Machine-learning estimates, not calculations

When the Ni₃S₂ (213̄1)/YAg (110) interface is calculated with estimated r2SCAN+rVV10, the work of separation is 2.44 J m⁻². When the TbMg (110)/YFeO₃ (110) interface is calculated with estimated r2SCAN+rVV10 (remark: this method failed a lab check: work of separation), the work of separation is 2.78 J m⁻². We ran estimated r2SCAN+rVV10 on the NiSi (111)/Nb₂B₃ (010) interface and found that its work of separation is 4.5 J m⁻². When the PaIr₃ (110)/rhombohedral BaTiO₃ (112̄0) interface is calculated with estimated r2SCAN+rVV10 (remark: this method failed a lab check: work of separation), the work of separation is 2.38 J m⁻².